ML estimates for known or invented materials.

ML-PBEsol predicts that Ba₂NZn (R3̄) has a ΔHf of -0.37 eV atom⁻¹. ML-HSE06 predicts that the point defect Mo_In in AlAs₂In (I4̄2d) (remark: further charges may be stable) has a (0/-) CTL above the VBM of 1.38 eV.